# Machine-learning estimates

formula & functional & remark & formation energy [eV/atom] \\
\hline
amorphous Si51Y40Al9 oxynitride with 27% N & ML-DFT (r2SCAN) & a learned potential made the glass & -2.76 \\
amorphous Sb73Al16Ti11 oxynitride with 37% N & ML-DFT (r2SCAN) & a learned potential made the glass & -1.41 \\
amorphous Mg89Ta11 oxide & ML-DFT (r2SCAN) & a learned potential made the glass & -2.80 \\
amorphous Si49Al39Y12 oxide & ML-DFT (r2SCAN) & a learned potential made the glass & -3.10 \\
a-(Ta₂O₅)₀.₄₁₈(TeO₂)₀.₂₉₈(SrO)₀.₁₇(MgO)₀.₁₁₃ & ML-DFT (r2SCAN) & a learned potential made the glass & -2.66 \\
a-Ge₈Sb₁₀Te₂₉Se₅₃ (at.%) & ML-r²SCAN+D3 & a learned potential made the glass & -0.03 \\
a-Si₀.₉₆Al₀.₀₄O₁.₈₁N₀.₁₂ & ML-DFT (r2SCAN) & a learned potential made the glass & -2.77 \\
a-Si₀.₇₃Sc₀.₁₉Mg₀.₀₈O₁.₄₄N₀.₂₅ & ML-DFT (r2SCAN) & a learned potential made the glass & -2.73 \\
amorphous Se49Al38Mg8Sc5 oxide & ML-DFT (r2SCAN) & a learned potential made the glass & -2.29 \\
a-(SiO₂)₀.₅₄₅(TiO₂)₀.₃₁₈(Y₂O₃)₀.₁₃₆ & ML-DFT (r2SCAN) & a learned potential made the glass & -3.18 \\
amorphous Ge18Si21S61 & ML-r²SCAN+D3 & a learned potential made the glass & -0.46 \\
a-(SiO₂)₀.₉₈(Y₂O₃)₀.₀₂ & ML-DFT (r2SCAN) & a learned potential made the glass & -2.95 \\
a-Ge₀.₅₇Mg₀.₄₃O₀.₉₂N₀.₄₃ & ML-DFT (r2SCAN) & a learned potential made the glass & -1.88 \\
a-(SiO₂)₀.₇₂₆(Al₂O₃)₀.₁₈₅(La₂O₃)₀.₀₈₉ & ML-DFT (r2SCAN) & a learned potential made the glass & -3.09 \\
a-Te₀.₅₅Y₀.₃₈Sc₀.₀₇O₁.₆₅N₀.₀₉ & ML-DFT (r2SCAN) & a learned potential made the glass & -2.27 \\
a-Ge₂₄Si₁₀Sb₄Te₅₃S₉ (at.%) & ML-r²SCAN+D3 & a learned potential made the glass & -0.02 \\
amorphous Ti80Si20 oxide & ML-DFT (r2SCAN) & a learned potential made the glass & -2.84 \\
a-Ge₆As₁₉Sb₃₈Te₁₃Se₂₄ (at.%) & ML-r²SCAN+D3 & a learned potential made the glass & -0.02 \\
a-(Al₂O₃)₀.₅₂(SiO₂)₀.₂₄(MgO)₀.₁₆(Sc₂O₃)₀.₀₈ & ML-DFT (r2SCAN) & a learned potential made the glass & -3.14 \\
amorphous Ga₇₀Ge₂₄Si₆ alloy (at.%) & ML-r²SCAN+D3 & a learned potential made the glass & -0.40 \\
a-Ga₁₀Ge₃₁Se₅₉ (at.%) & ML-r²SCAN+D3 & a learned potential made the glass & -0.28 \\
a-(Al₂O₃)₀.₄₈(SiO₂)₀.₃₇₄(Sc₂O₃)₀.₀₈₁(Ta₂O₅)₀.₀₆₅ & ML-DFT (r2SCAN) & a learned potential made the glass & -3.11 \\
a-(Al₂O₃)₀.₄₃₂(La₂O₃)₀.₁₅₃(SiO₂)₀.₃₀₅(Ta₂O₅)₀.₁₁ & ML-DFT (r2SCAN) & a learned potential made the glass & -3.20 \\
a-(Y₂O₃)₀.₃₆₇(Al₂O₃)₀.₃(TiO₂)₀.₃₃₃ & ML-DFT (r2SCAN) & a learned potential made the glass & -3.40 \\
a-(Al₂O₃)₀.₄₅₃(SiO₂)₀.₄₃₈(Sc₂O₃)₀.₁₀₉ & ML-DFT (r2SCAN) & a learned potential made the glass & -3.14 \\
a-Al₀.₄₇Si₀.₃₇Y₀.₁₆O₁.₂₇N₀.₂₈ & ML-DFT (r2SCAN) & a learned potential made the glass & -2.78 \\
a-Sb₁₂Te₈₈ (at.%) & ML-r²SCAN+D3 & a learned potential made the glass & 0.08 \\
a-Ga₂Sb₉Te₃₇Se₅₂ (at.%) & ML-r²SCAN+D3 & a learned potential made the glass & 0.00 \\
a-(Sc₂O₃)₀.₆₁₁(Al₂O₃)₀.₁₅₉(SiO₂)₀.₂₃ & ML-DFT (r2SCAN) & a learned potential made the glass & -3.42 \\
a-Ga₈Ge₁₇Si₆S₆₉ (at.%) & ML-r²SCAN+D3 & a learned potential made the glass & -0.36 \\
a-Ge₆Sb₂₃S₇₁ (at.%) & ML-r²SCAN+D3 & a learned potential made the glass & -0.13 \\
amorphous Si95Sr5 oxynitride with 40% N & ML-DFT (r2SCAN) & a learned potential made the glass & -2.08 \\